InTaO3 in C2/m, (31-1) surface / ML-r2SCAN meta-GGA / filled surface states above valence top 0.245 eV